Estimates for ideal, clean interfaces

{"formula": "PtSn(10-10)/Ni2Si(101)", "xc": "ML-predicted r2SCAN+rVV10", "work of separation [J/m²]": 2.4}
{"formula": "Mo3Ge(110)/Cu2CdSiTe4(110)", "xc": "ML-predicted r2SCAN+rVV10", "remark": "this method failed a lab check: work of separation", "work of separation [J/m²]": 2.7}